Estimated by a model fitted to DFT

Within estimated r²SCAN+rVV10, a film of hexagonal Ti2AlN (10-10) on rhombohedral Y6WO12 (11-20) (remark: this method failed a lab check: work of separation) is found to have a work of separation of 1.1 J m⁻². Fm-3m Au(100) on P42/mnm MgSb2O6(001) was studied in estimated r²SCAN+rVV10 (remark: this method failed a lab check: work of separation), where its work of separation equals 1.4 J m⁻².